Neural-network predictions for real and hypothetical materials

[ML-r2SCAN] Ca4Sc18ZnTe3O41 (P-1), temperature: 300: r2SCAN-BTE orientationally averaged lattice thermal conductivity at 300 K in the isotopically pure limit = 3.6 W/m·K